Estimates for ideal, clean interfaces

crystal, method, work of separation W_sep [J m⁻²]
Im-3m W (110)/P42/mnm CoGa3 (111) interface, ML-estimated r2SCAN+rVV10, 3.6
Pnma Nb2C (201)/R-3m Y2C (0001) interface, ML-estimated r2SCAN+rVV10, 2.8